Calculated results with some random noise added

Compound, Space group, System, Method, Remark, Result
monoclinic ZrO2, -, C at a site normally held by O and substitutional Ge on the Zr site on neighbouring sites, approximate HSE06, -, +2/-2 level relative to the VBM 2.96 eV
ZnO, P63mc, "Mn migration by the interstitial mechanism, wurtzite, charge +2, unpaired electrons: 5", approximate r2SCAN, -, hopping barrier for long-range diffusion (in all three dimensions) 1.22 eV
zinc-blende SiGe, F-43m, "single F interstitial and a single Ga atom replacing Si on neighbouring sites, an ordered alloy", approximate HSE06, Ga_Si–F_i(0) can rearrange into a lower defect; Ga_Si–F_i can rearrange into a lower defect, 0/-2 thermodynamic level below the CBM 0.38 eV
wurtzite GaN, -, nearest-neighbor pair of a H_i interstitial and scandium on the gallium site, approximate HSE06, -, binding energy with the Fermi level at the valence band's top 0.54 eV
α-quartz SiO2, -, substitutional F on the O sublattice next to N on the O site, approximate HSE06, F_O–N_O(0) has rearranged away from the named sites, energy of the 0/-2 transition above the valence band top 7.52 eV
4H-SiC, P63mc, As in place of one Si atom paired with a B_Si substitution, approximate HSE06, -, binding energy of the 0 complex 0.41 eV
bixbyite Y2O3, -, Hf_Y substitution next to substitutional hafnium on the yttrium sublattice, approximate HSE06, -, charge-neutral pair binding energy 0.58 eV
β-Ga2O3, C2/m, Fe on Ga's site next to N on O's site, approximate HSE06, -, binding energy (positive if they attract) (Fe_Ga(0) + N_O(-1) → Fe_Ga–N_O(-1)) -0.04 eV